ML-r2SCAN with HSE06's shift predicts that amorphous Mg84Zr16 oxide (remark: a learned potential made the glass; this method failed a lab check) has a predicted optical gap E_opt from Tauc extrapolation of 4.92 eV.
ML-r2SCAN+rVV10 predicts that amorphous Bi82Al18 oxynitride with 12% N (remark: a learned potential made the glass) has a gravimetric density of 7.64 g/cm³.
ML-r2SCAN+rVV10 gives Zr₅Ga₄ in #193 a G of 64 GPa.
ML-HSE06 with spin–orbit coupling predicts that the AlAs₀.₄₃₇₅P₀.₅₆₂₅/Al₀.₈₇₅Ga₀.₁₂₅As heterojunction, (001) orientation, at the in-plane lattice constant of AlAs₀.₁₈₇₅P₀.₈₁₂₅ (remark: this method failed a lab check) has a valence band step from Al₀.₈₇₅Ga₀.₁₂₅As to AlAs₀.₄₃₇₅P₀.₅₆₂₅ of -0.44 eV.
ML-r2SCAN with HSE06 band edges gives NbSi₂/β-Ga₂O₃(100) (remark: this method failed a lab check) an electron injection barrier of 0.41 eV.
ML-r2SCAN+rVV10 with HSE06 band edges predicts that N on Te's site in CdAl2Te4 in I-4 (remark: further charges may be stable) has an acceptor ionization energy (0/-) of 0.32 eV.
ML-r2SCAN+rVV10 gives cubic BaSe(100) grown on antifluorite Na₂O(110) (remark: this method failed a lab check) a work of separation W_sep of 0.53 J/m^2.
ML-r2SCAN+rVV10 predicts that B-terminated CuAl2-type W₂B(001) with a CuZn(110) overlayer (remark: this method failed a lab check) has a work of separation W_sep of 3.15 J/m^2.
ML-r²SCAN predicts that Sr₂AlO₅ in #15 has a bulk modulus B of 73 GPa.
ML-r²SCAN predicts that AgAu₂SiTe₄ in #121 has a predicted band gap of 0.00 eV.
ML-r²SCAN gives Al3Ba on amorphous ZrO2 (remark: a learned potential made the glass; this method failed a lab check) an eWF of 3.57 eV.
ML-r²SCAN predicts that Cu₂MgSe₂ in #164 has a heat of formation of -0.63 eV/atom.
ML-r²SCAN gives the Ca₂MgO₄(116) surface in #141 a valence band maximum below the vacuum level of 4.14 eV.
ML-r²SCAN predicts that MoMnFe₂Co₄ in #123 has a G of 115 GPa.
ML-r²SCAN predicts that RhPt4Mg4 in I4/mmm has a predicted band gap of 0.00 eV.
ML-r²SCAN gives Ba₂Ca₃Ga₂ in #12 a plasma frequency ωp of 1.90 eV.